Q: What does ML-r2SCAN give for Sr$_5$Si$_2$As$_2$Au in P4/m?
A: The bulk modulus K is 44 GPa.

Task: estimate the ML-HSE06+SOC result for the Al$_{0.625}$Ga$_{0.375}$As$_{0.125}$Sb$_{0.875}$–InP heterointerface grown on InAs$_{0.25}$P$_{0.75}$(001) (remark: this method failed a lab check).
Answer: barrier height for electrons going from the first layer to the second layer -0.7 eV

Task: estimate the ML-r2SCAN result for the dilute limit of Cu doping in Ag (elemental silver) in P6$_3$/mmc.
Answer: ΔH$_{sol}$ (elemental solute reference) 0.4 eV

Task: estimate the ML-r2SCAN result for Fe$_{61}$Ga$_{18}$Mo$_5$B$_{16}$ glass (at.%) (remark: a learned potential made the glass).
Answer: energy of formation ΔE$_f$ 0.0 eV atom⁻¹

Q: What does ML-r²SCAN+rVV10 give for amorphous Al$_{0.66}$Mg$_{0.34}$O$_{0.64}$N$_{0.46}$ (remark: a learned potential made the glass)?
A: The energy of formation ΔE$_f$ is -2.3 eV atom⁻¹.

Q: What does ML-r²SCAN+rVV10 with HSE06 band edges give for a film of CaMg$_2$As$_2$(0001) [P$\bar{3}$m1] on Ta$_3$N$_5$(110) [Cmcm]?
A: The barrier height for holes going from the film to the substrate is 1.4 eV.

Q: What does ML-r2SCAN give for the (001) surface of Mg$_3$HfZr$_{12}$ intermetallic in P4/mmm?
A: The workfunction is 3.6 eV.

Q: What does ML-r²SCAN+rVV10 with HSE06 band edges give for a film of NdScO$_3$(100) [Pnma] on Ga$_2$AsP(112) [P$\bar{4}$m2] [zincblende (110)] (remark: 4f levels left out)?
A: The barrier height for holes going from the film to the substrate is -3.0 eV.

Q: What does ML-r²SCAN+U give for MnCu(PO$_4$)$_2$ in Cc (at a temperature of 300 K)?
A: The isotopically pure lattice thermal conductivity is 2.9 W/(m K).

Q: What does ML-r2SCAN give for calcium rhodium arsenide (CaRh$_5$As$_2$) in Immm?
A: The formation enthalpy is -0.6 eV atom⁻¹.

Task: estimate the ML-r2SCAN result for HoMg$_4$Pd intermetallic in Pmma.
Answer: formation enthalpy -0.3 eV atom⁻¹

Q: What does ML-r²SCAN+rVV10 give for NiSi(001) [Pnma] covered by Be(0001) [P6$_3$/mmc], fit 2 (remark: this method failed a lab check)?
A: The work of interfacial separation is 2.7 J/m².

Q: What does ML-RPBE give for the (001) surface of actinium cobalt silicide (AcCoSi$_3$) in I4mm?
A: The RPBE adsorption energy of HCOO is -2.7 eV.

Q: What does ML-r²SCAN+rVV10 with HSE06 band edges give for FeAl$_6$(001) [Cmcm] on a GaN(10$\bar{1}$0) [P6$_3$mc] substrate (remark: this method failed a lab check)?
A: The Φ$_{Bn}$ is 0.9 eV.

Task: estimate the ML-r²SCAN+rVV10 result for ZnSeO$_3$ (zinc selenite) in C2/m.
Answer: estimated bandgap 3.8 eV

Task: estimate the ML model of a learned potential result for amorphous Ge$_{12}$S$_{88}$ (at.%).
Answer: mass density ρ$_m$ 2.1 g/cm3